Compound; Symmetry; Case; Functional; Remark; Result
Ba4AuSe3; Pmmm; -; ML-r²SCAN+rVV10; -; G-modulus 19.3 GPa
ordered Mg0.5Cd0.5Te0.75Se0.25; C2; In_Cd, in the growth that favours it most; ML-r²SCAN+rVV10 with HSE06 band edges; further charges may be stable; formation energy ΔEf with the Fermi level at the center of the bandgap 0.07 eV